Surrogate-model predictions

I4/mmm Gd2BiO2(001)/Pm-3m HoRh(100) by surrogate r²SCAN+rVV10 → work of separation 3.15 J/m²